Values estimated by a neural network for possibly hypothetical materials:

formula; space group; case; method; remark; result
Rb₂CO₃; P-1; -; ML-DFT-HSE06; -; electronic permittivity 2.28
ZrAl₃ contact on GaAs (001); -; -; ML-r²SCAN with HSE06 band edges; this method failed a lab check; electron barrier 0.47 eV
Ti₂Pd₃ contact on Si (111), with Sr segregation; -; -; ML-DFT-r2SCAN; -; interface energy -0.17 J/m²
Cd₄TeSe₃; R3m; bromine replacing selenium (Br_Se); ML-r²SCAN+rVV10 with HSE06 band edges; further charges may be stable; transition level above valence band (0/-1) 1.24 eV
amorphous Sb25Ge31S44; -; -; an ML model of a learned potential; -; density 4.14 g/cm³
MgHgZn₂S₄; I-42m; lithium replacing magnesium (Li_Mg), Δμ at the growth limit of lowest defect ΔHf; ML-r²SCAN with HSE06 band edges; further charges may be stable; formation energy with Fermi level in mid gap 0.11 eV
W₂C (010)/hexagonal NbN (10-11); -; -; ML-r²SCAN+rVV10; this method failed a lab check; work of separation 5.16 J/m²
Au(Pt) alloy at 450 K; -; -; ML-DFT-r2SCAN; -; free energy of segregation to grain boundaries -0.06 eV
melt-quenched amorphous chromium-carbon-hydrogen (9 at.% Cr, 55 at.% C and 36 at.% H, 2.194 g/cc); -; -; ML-r²SCAN+rVV10; a learned potential made the glass; Young's modulus 204 GPa
C₁₂H₁₁NO₃S₂; P-1; -; ML-DFT-r2SCAN; -; formation energy -0.16 eV/atom
BiSc₂MoO₈; Cmmm; (131) slab; ML-DFT-r2SCAN; -; surface energy 0.70 J/m2
Ti₂GaN (0001)/SrO₂ (001); -; -; ML-r²SCAN+rVV10; this method failed a lab check; work of separation 6.96 J/m²